Neither calculated nor measured, every value below is a machine-learned model's estimate of what the named method would find. Some random noise has been added.

The ML-predicted HSE06 functional places the defect-pair binding energy for GeO2 (P3121) in which the V_Ge defect has captured one Na atom in an interstitial position (remark: all defects neutral) at 5.36 eV.
For the pairing energy (isolated neutral defects minus neutral pair, positive if bound) of an interstitial W atom immediately neighbouring a vacant Cu site in Cu2O (Pn-3m), ML-predicted HSE06 yields about 3.1 eV.
Based on ML-predicted HSE06, the defect binding energy (pair and separate parts all uncharged, positive means bound) for the Li_W substitutional defect and a single C atom replacing S in adjacent positions in the WS2 (P63/mmc) lattice is estimated at 0.86 eV.
For the 1NN complex of an interstitial Li atom with substitutional Sb on the S site in zinc-blende ZnS, ML-predicted HSE06 gives the neutral binding energy (referenced to the two isolated neutral defects, positive if pairing is favoured) as 2.6 eV.
The ML-predicted HSE06 pair binding strength (energy by which the neutral pair lies below its separate neutral constituents) for the 1NN complex of H substituting for S with Au at an interstitial site in MoS2 (P63/mmc) is 1.3 eV.
Note on the 1NN complex of H at a site normally held by O with one Sc atom in an interstitial position in Ga2O3: association energy (energy released on pairing, with all species neutral) with ML-predicted HSE06 is 0.0 eV.
Within the ML-predicted HSE06 approximation, the pair dissociation energy (energy needed to split the neutral pair into isolated neutral defects) for B occupying one Hf site paired with substitutional F on the O site at nearest-neighbour distance in HfO2 (Pca21) takes the value 5.08 eV.
For reference, the ML-predicted HSE06 neutral complex binding energy for a complex of Li occupying one Ti site and As occupying one Ti site at nearest-neighbour separation in TiO2 (I41/amd) is 3.6 eV.
Note that the ML-predicted HSE06 pair binding energy (energy of the isolated neutral defects minus that of the neutral pair) for one Ge atom in place of a host La atom as a nearest neighbour of Te on the O sublattice in La2O3 is 1.5 eV.
Within ML-predicted HSE06, the defect binding energy (pair and separate parts all uncharged, positive means bound) for Ge substituting for Si paired with substitutional Ge on the Hf site at nearest-neighbour distance in HfSiO4 comes to 0.60 eV.
The ML-predicted HSE06 association energy (energy released on pairing, with all species neutral) for the nearest-neighbour configuration of a single C interstitial and a single H interstitial in monoclinic ZrO2 is 2.8 eV.
Checked the ML-predicted HSE06 pair binding energy (neutral charge states, negative if unbound) for rock-salt MgO containing one Pd atom in place of a host Mg atom and Pd occupying one Mg site as nearest neighbours and got 1.3 eV.
The pairwise binding energy for one O atom in an interstitial position with S occupying one O site as its nearest neighbour in orthorhombic Si2N2O (remark: all defects neutral), according to ML-predicted HSE06, is 0.3 eV.
Q: What is the ML-predicted HSE06 pair binding energy for the In monovacancy and vanadium on the In sublattice on neighbouring sites in In0.5Ga0.5As, with In and Ga in alternate (001) planes (the real alloy is mostly random) (remark: all defects neutral)? A: 1.1 eV.
